Predictions of a model fitted to DFT for materials that may not exist (not simulated directly)

amorphous SiO2/HfO2 stack with an oxide layer whose cations are 75% tantalum and 25% zirconium / ML-DFT (r2SCAN) (remark: a learned potential made the glass; this method failed a lab check; the HfO2 is largely crystalline) / ΔVth -0.16 V
amorphous SiO2/HfO2 stack with an oxide layer whose cations are 50% barium and 50% radium / ML-DFT (r2SCAN) (remark: a learned potential made the glass; this method failed a lab check; the HfO2 is largely crystalline) / ΔVth -1.27 V
amorphous SiO2/HfO2 with an oxide layer of 75% Sr and 25% Zr / ML-DFT (r2SCAN) (remark: a learned potential made the glass; this method failed a lab check; the HfO2 is largely crystalline) / ΔVth -0.95 V
amorphous SiO2/HfO2 with an oxide layer of 75% Mo and 25% Be / ML-DFT (r2SCAN) (remark: a learned potential made the glass; this method failed a lab check; the HfO2 is largely crystalline) / ΔVth -0.12 V